A fitted model's guesses for possibly hypothetical materials.

## Ni$_{21}$Zn$_3$Rb$_{16}$S$_{32}$ (C2/c)
ML-r2SCAN results
stiffness matrix element C$_{12}$: 19 GPa

## Sc6In2PuN (P4/mmm)
ML-r2SCAN results
imaginary part of the interband dielectric function at 1.5 eV: 23.7

## ScP$_5$ (Cmmm)
ML-r2SCAN results
stiffness matrix element C$_{13}$: 40 GPa

## Ge$_2$ZnIn (P4/mmm)
ML-r2SCAN results
stiffness matrix element C$_{33}$: 97 GPa

## CuV$_4$Sr$_2$O$_9$ (Cc)
ML-r²SCAN+U results
highest spin moment in any atom-centred sphere: 1.43 Bohr magnetons

## AgCaLi$_2$ (Pnna)
ML-r2SCAN results
imaginary part of the interband dielectric function at 0.5 eV: 74

## tetragonal NdOBr (001) covered by orthorhombic MoO$_3$ (100)
ML-r²SCAN+rVV10 with HSE06 band edges results
remark: 4f levels left out
ΔE$_c$ (MoO$_3$ relative to NdOBr): -3.85 eV

## HgZnO2 (R-3m)
ML-r2SCAN results
reflectance in the transparent region below the gap: 0.173